Every entry in this file is a machine-learned estimate of what the listed functional would return, not a calculated or measured result. Some random noise has been added.

For Ru$_2$Si (Co2Si type) on Ge(111) with Be on the Ge sublattice at the interface (remark: an idealized interface), we find the ML-estimated r2SCAN dopant segregation energy (positive if the dopant prefers the semiconductor interior to every interface site) to be -1.16 eV.
This section concerns an interface between amorphous Al$_2$Si$_2$O$_7$ and Ge(100) containing Ag at an interstitial site (remark: an idealized interface; a learned potential made the glass), whose interfacial segregation energy in ML-estimated r2SCAN is -2.0 eV.
For the segregation energy (minimum dopant energy over interface sites minus its energy within the semiconductor) of Be on the Si sublattice at the interface of Sr on Si(111) (remark: an idealized interface), ML-estimated r2SCAN yields about -1.56 eV.
According to ML-estimated r2SCAN, the segregation energy (best interface site versus semiconductor bulk, negative values favour pile-up) for an interstitial S atom at the Si(100) face beneath a layer of Re (remark: an idealized interface) equals about -2.07 eV.
In this work, the dopant segregation energy for Pt on SiGe(100) with a single Sc interstitial at the interface (remark: an idealized interface) at the ML-estimated r2SCAN level is about -3.5 eV.
The predicted solute segregation energy (energy with the dopant at its preferred interface site less that with it in the semiconductor) for an extra Ta atom between lattice sites in the interfacial region of Y (hcp)/Si(110) (remark: an idealized interface), using ML-estimated r2SCAN, is about -3.4 eV.
Applied to an interstitial Pd atom at the plane of contact between TaB$_2$ (AlB2 type) and Si(110) (remark: an idealized interface), ML-estimated r2SCAN gives the dopant segregation energy (best interface site relative to the semiconductor interior, negative if the interface is preferred) as -1.8 eV.
The ML-estimated r2SCAN prediction for the dopant segregation energy (positive if the dopant prefers the semiconductor interior to every interface site) of an interface between amorphous Ho$_{0.7}$Si$_{0.3}$O$_{1.41}$N$_{0.16}$ and Ge(100) containing Bi occupying one Ge site (remark: an idealized interface; a learned potential made the glass) is -0.8 eV.
We consider PtGe$_2$ (CaCl2 type) on Si(100) with interstitial Hf at the interface (remark: an idealized interface), for which the ML-estimated r2SCAN best-site segregation energy is about -2.5 eV.
For Bi at a site normally held by Si at the junction of Sr and Si(110) (remark: an idealized interface), we find the ML-estimated r2SCAN bulk-to-interface transfer energy (dopant energy at the best interface site minus that in the semiconductor) to be -2.6 eV.
The table lists the ML-estimated r2SCAN segregation energy per atom (most stable interface position minus a position inside the semiconductor) for the Pt/Si(100) interface with one Te atom in place of a host Si atom (remark: an idealized interface) as about -2.0 eV.
In ML-estimated r2SCAN, the best-site segregation energy (interface minus semiconductor interior) associated with the Bi-on-Si substitution at the junction of Sn (white tin) and SiGe(110) (remark: an idealized interface) is about -2.1 eV.
Our ML-estimated r2SCAN estimate of the solute segregation energy (energy with the dopant at its preferred interface site less that with it in the semiconductor) for an extra Au atom between lattice sites located at the Si(111)/Y$_3$Ge$_5$ (AlB2 type with ordered vacancies) boundary (remark: an idealized interface) is about -1.3 eV.
With ML-estimated r2SCAN, the best-site segregation energy for Ru at an interstitial site at the plane of contact between Sc$_3$Si$_5$ and Si(100) (remark: an idealized interface) is -1.9 eV.
The predicted interface segregation energy (referenced to the dopant inside the semiconductor, negative if the best interface site attracts it) for one Ag atom in an interstitial position in the interfacial region of amorphous Zr$_{0.6}$Tm$_{0.4}$O$_{1.54}$N$_{0.17}$/Si(100) (remark: an idealized interface; a learned potential made the glass), using ML-estimated r2SCAN, is -2.6 eV.
